Estimates for ideal, clean interfaces

[surrogate r²SCAN+rVV10] Nb(110)/Sr₂PdO₃(001) (remark: this method failed a lab check: work of separation): work of separation = 1.75 J/m²
[surrogate r²SCAN+rVV10] P6/mmm LaGa2(0001) on Fm-3m Cs2SnCl6(111) (remark: this method failed a lab check: work of separation): work of separation = 2.63 J/m²
[surrogate r²SCAN+rVV10] Pm-3m ThRh3(111) on P3121 GeO2(10-10) (remark: this method failed a lab check: work of separation): work of separation = 3.35 J/m²
[surrogate r²SCAN+rVV10] PrMg₂(110)/HfW₂(110): work of separation = 3.41 J/m²
[surrogate r²SCAN+rVV10] PtAl(110)/Mo₃B₂(201): work of separation = 3.53 J/m²
[surrogate r²SCAN+rVV10] BaTiF₆(011̄2)/ScAlO₃(100): work of separation = 1.33 J/m²
[surrogate r²SCAN+rVV10] P63/mmc Ta2AlC(0001) on P42/mnm GeO2(101) (remark: this method failed a lab check: work of separation): work of separation = 5.14 J/m²
[surrogate r²SCAN+rVV10] P4/mmm MnPt(110) on P63/mmc Ta3AlC2(0001): work of separation = 4.58 J/m²
[surrogate r²SCAN+rVV10] CoAl(111)/RbF(100) (remark: this method failed a lab check: work of separation): work of separation = 0.54 J/m²
[surrogate r²SCAN+rVV10] W₂C(010)/Tl₂O(0001) (remark: this method failed a lab check: work of separation): work of separation = 1.58 J/m²
[surrogate r²SCAN+rVV10] P63/mmc Hf(10-10) on Cmcm YSi(111): work of separation = 2.77 J/m²
[surrogate r²SCAN+rVV10] Cmcm Hf3AlN(010) on Fm-3m ThGe(100): work of separation = 2.83 J/m²